Estimated by a model fitted to DFT

With surrogate HSE06, we obtain for C hopping via vacancies in ZrO2 [P21/c] (monoclinic, on O's site, paired with a vacancy of O, charge -2) a rate-limiting migration barrier of 3.02 eV.

Calculations on Ni interstitial in the +2 charge state in C (diamond-cubic) with estimated r2SCAN yield a hopping barrier for long-range diffusion of 2.35 eV.